At the ML-r²SCAN level, orthorhombic Ba2GaGe3 (Fmmm) shows an imaginary dielectric function ε2 (interband only) at 3 eV of 12.8.
At the ML-r²SCAN+rVV10 level, tetragonal K4OI2 (I4/mmm) shows an electron DOS effective mass of 0.36 m₀.
According to ML-r²SCAN, Ru4GaBi5 (C2/m) has a DOS at the Fermi level of 0.523 per eV per atom.
At the ML-r²SCAN+rVV10 level, PbS(111) on a BaMg2P2(0001) substrate shows a shortest interatomic distance across the interface of 2.51 Å.
According to ML-r²SCAN, monoclinic Hf4RhPd3 (Pm) has a real part of the dielectric function at 633 nm of 0.8.
According to ML-r²SCAN, orthorhombic Mg3Ga5 (Cmcm) has a first (lowest) plasmon energy of 13.6 eV.
According to ML-r²SCAN with HSE06 band edges, N on O's site in BaGeSi3O9 (P-6c2) (in the growth that favours it most) (remark: further charges may be stable) has a formation energy at the VBM for charge state +2 of 2.01 eV.
At the ML-r²SCAN level, orthorhombic EuFeIn4 (Cmcm) shows a smallest principal plasma frequency of 2.65 eV.